## Sc₆FeSe₂ (P6̄2m, no. 189)
ML-r2SCAN+rVV10 results
formation energy with spin-orbit coupling: -0.81 eV/atom

## Tl₂Mn₃Br₈ (C2/m, no. 12)
ML-r2SCAN+U+rVV10 results
estimated least direct gap slope with log volume: 1.72 eV